formula & space group & system & functional & result \\
\hline
Ca₂CuAlO₃S & P2 & at T = 300 K & ML-DFT-r2SCAN & k_L (no isotope scattering) 2.21 W/m-K \\
BaSi₇P₁₀ & P1 & at T = 300 K & ML-DFT-r2SCAN & k_L (no isotope scattering) 4.8 W/m-K \\
TlAg₂In₃Al₄Se₁₂ & P2₁ & temperature: 300 & ML-DFT-r2SCAN & lattice contribution to the thermal conductivity at room temperature (directional average, single isotope per element, r2SCAN + BTE) 0.36 W/m-K \\
Ba₂RuScO₆ & P1̄ & at T = 300 K & ML-DFT-r2SCAN & k_L (no isotope scattering) 4.7 W/m-K \\
LaTlTe3 & Cmc21 & - & ML-r2SCAN+rVV10 & lattice contribution to the thermal conductivity at room temperature (directional average, single isotope per element, r2SCAN + BTE) 0.65 W/m-K \\
Rb2Hg3Ge2Te4Pb2S4 & Fdd2 & temperature: 300 & ML-r2SCAN+rVV10 & lattice contribution to the thermal conductivity at room temperature (directional average, single isotope per element, r2SCAN + BTE) 0.256 W/m-K \\
ordered BeSiAs₀.₅P₁.₅ & C2 & - & ML-r2SCAN+rVV10 & lattice contribution to the thermal conductivity at room temperature (directional average, single isotope per element, r2SCAN + BTE) 92 W/m-K \\
anhydrous calcium sulfate & R3m & temperature: 300 & ML-DFT-r2SCAN & lattice contribution to the thermal conductivity at room temperature (directional average, single isotope per element, r2SCAN + BTE) 1.80 W/m-K \\
BaAsF₅ & P3̄m1 & at T = 300 K & ML-DFT-r2SCAN & k_L (no isotope scattering) 1.03 W/m-K \\
CoGaBr₆ & P3̄1c & at T = 300 K & ML-r2SCAN+U+rVV10 & k_L (no isotope scattering) 2.20 W/m-K \\
Rb4VF6 & Fm-3 & at 300 K & ML-r2SCAN+U & k_L (no isotope scattering) 1.21 W/m-K \\
Zn2Al2Se5 & P21 & - & ML-r2SCAN+rVV10 & lattice contribution to the thermal conductivity at room temperature (directional average, single isotope per element, r2SCAN + BTE) 6.6 W/m-K \\
Ni₂Ge₂TeSeO₁₂ & P1̄ & at T = 300 K & ML-r2SCAN+U & k_L (no isotope scattering) 11.8 W/m-K \\
GaSnAsO₆ & P3̄1c & at T = 300 K & ML-DFT-r2SCAN & k_L (no isotope scattering) 19.0 W/m-K \\
Lu₂MoO₆ & Pbcn & at T = 300 K & ML-r2SCAN+U & k_L (no isotope scattering) 3.22 W/m-K \\
La₂GdAlO₆ & R3̄ & temperature: 300 & ML-DFT-r2SCAN & lattice contribution to the thermal conductivity at room temperature (directional average, single isotope per element, r2SCAN + BTE) 2.19 W/m-K \\
Mg₃InN₃ & P2/m & at T = 300 K & ML-DFT-r2SCAN & k_L (no isotope scattering) 5.1 W/m-K \\
Bi₆O₈S & C2/m & at T = 300 K & ML-DFT-r2SCAN & k_L (no isotope scattering) 1.10 W/m-K \\
Ce₃CuSiS₇ & P6₃ & at T = 300 K & ML-DFT-r2SCAN & k_L (no isotope scattering) 2.40 W/m-K \\
Mg₁₁Te₂MoP₁₆N₂₄ & C2/m & - & ML-DFT-r2SCAN & lattice contribution to the thermal conductivity at room temperature (directional average, single isotope per element, r2SCAN + BTE) 13.9 W/m-K \\
KNaUSiO₆ & P4₂/m & at T = 300 K & ML-DFT-r2SCAN & k_L (no isotope scattering) 1.39 W/m-K \\
Mn₃Mo₂O₈(TeO₃) & P1̄ & at T = 300 K & ML-r2SCAN+U & k_L (no isotope scattering) 2.78 W/m-K \\
CaY3Sb9Pb3Se22 & P-1 & temperature: 300 & ML-r2SCAN+rVV10 & lattice contribution to the thermal conductivity at room temperature (directional average, single isotope per element, r2SCAN + BTE) 0.63 W/m-K \\
V₄Ag₃ClO₁₂ & P1̄ & - & ML-DFT-r2SCAN & lattice contribution to the thermal conductivity at room temperature (directional average, single isotope per element, r2SCAN + BTE) 1.04 W/m-K \\